# Output of a DFT surrogate

* CuBaTeO6 in P312: ML-r2SCAN meta-GGA ab-plane hole mass 6.8 m₀